ML estimates (not first-principles results).

ML-r²SCAN+rVV10 run on W₂In₂ScN₄ (space group R3̄m), (101̄4) surface finished: specific surface energy = 1.46 J m⁻²
ML-r²SCAN run on amorphous Si79La16Ti5 oxide (remark: a learned potential made the glass) finished: predicted gap with tail states = 3.84 eV
ML-r²SCAN run on HfMgTaTi5Ga (space group P1) finished: predicted electronic band gap = 0.00 eV
ML-r²SCAN+rVV10 run on Sc₄Rb₂O₇ (space group C2/m), (111̄) surface finished: VBM depth below vacuum = 4.48 eV
ML-r²SCAN with HSE06's shift run on melt-quenched amorphous Si–Te–S (17 at.% Si, 70 at.% Te and 13 at.% S) (remark: a learned potential made the glass; this method failed a lab check) finished: predicted optical gap E_opt from Tauc extrapolation = 0.72 eV
ML-HSE run on SnNi₆O₈ (space group P4₃32) finished: E_form = -1.37 eV atom⁻¹
ML-r²SCAN run on AgRu₂Sc (space group Fm3̄m), (210) surface finished: specific surface energy = 1.46 J m⁻²
ML-r²SCAN+rVV10 run on InAl₂Sb₃O₁₁ (space group P1̄) finished: modulus of rigidity (G) = 82 GPa
ML-r²SCAN+rVV10 with HSE06 band edges run on Pm-3m TbHg(110) on R-3 MgTiO3(10-14) (remark: this method failed a lab check; 4f levels left out) finished: Φ_Bn = 0.59 eV
ML-HSE run on strontium lanthanum gallate (SrLaGaO₄) (space group P2₁2₁2₁), (010) surface, from the bulk band edges finished: VBM depth below vacuum = 6.29 eV
ML-r²SCAN+rVV10 run on melt-quenched amorphous Si-Zr-O-N (cation ratio Si:Zr = 66:34, N/(N+O) = 0.12) (remark: a learned potential made the glass) finished: modulus of elasticity = 92 GPa
ML-r²SCAN+rVV10 run on IrSiTe (space group Pmma) finished: predicted electronic band gap = 0.51 eV